Estimates for ideal, clean interfaces

Task: estimate the ML-predicted r²SCAN+rVV10 result for Si2CN4(100) with a TiNiSn(110) overlayer.
Answer: work of separation per unit area 1.69 J m-2

Q: What does ML-predicted r²SCAN+rVV10 give for Sr2Ge(001) with a Nd(0001) overlayer (remark: this method failed a lab check: work of separation)?
A: The work of separation per unit area is 1.11 J m-2.

Task: estimate the ML-predicted r²SCAN+rVV10 result for Fm-3m TaN(100) on Pm-3m MgPd(110).
Answer: work of separation per unit area 2.05 J m-2

Q: What does ML-predicted r²SCAN+rVV10 give for CuCrO2(1-102) with a TiNiSn(110) overlayer?
A: The work of separation per unit area is 1.79 J m-2.